Estimates for ideal, clean interfaces

Formula  Functional  Remark  Work of separation [J/m²]
P63/mmc Mg(10-11) on Pm-3m NbO(100)  ML-predicted r2SCAN+rVV10  -  2.14
orthorhombic K2PtS2(011) on top of orthorhombic LiC(011)  ML-predicted r2SCAN+rVV10  -  0.41
Pm-3m TbZn(111) on P-3m1 SrMg2As2(10-11)  ML-predicted r2SCAN+rVV10  this method failed a lab check: work of separation  1.41
tetragonal HfSiS(001) on top of CsCl-type PrCd(110)  ML-predicted r2SCAN+rVV10  -  1.21
Al3Sc(111) on VN(001) (rock salt structure)  ML-predicted r2SCAN+rVV10  this method has passed no lab check, and failed one on pairs that react  1.87
Ti2N(111)/AgMg(110) interface  ML-predicted r2SCAN+rVV10  this method has passed no lab check, and failed one on pairs that react  2.14
D03 Fe3Al(100) on top of trigonal MgAl2C2(0001)  ML-predicted r2SCAN+rVV10  this method failed a lab check: work of separation  2.71
tetragonal Cu2CdSiTe4(110) on top of trigonal SrMg2N2(10-11)  ML-predicted r2SCAN+rVV10  -  0.93
cubic BaSnO3(110) on top of cubic GaAs(110)  ML-predicted r2SCAN+rVV10  -  1.44
face-centered cubic Ag(110) on top of cubic Ca3SnO(110)  ML-predicted r2SCAN+rVV10  this method failed a lab check: work of separation  1.56
cubic PdCu3(100) on top of orthorhombic GeSe(001)  ML-predicted r2SCAN+rVV10  this method failed a lab check: work of separation  1.66
WC-type ZrTe(10-10) on top of tetragonal AlInP2(100) [zincblende (110)]  ML-predicted r2SCAN+rVV10  this method failed a lab check: work of separation  0.64
trigonal Sb2Te(0001) on top of tetragonal Fe2B(001)  ML-predicted r2SCAN+rVV10  -  2.12
hexagonal Hf(10-10) on top of trigonal MgCl2(0001)  ML-predicted r2SCAN+rVV10  this method failed a lab check: work of separation  0.5
tetragonal SrHBr(001) on top of monoclinic BaBiO3(10-1)  ML-predicted r2SCAN+rVV10  -  0.67
orthorhombic Ti3B4(001) on top of cubic Ge(110)  ML-predicted r2SCAN+rVV10  this method failed a lab check: work of separation  2.93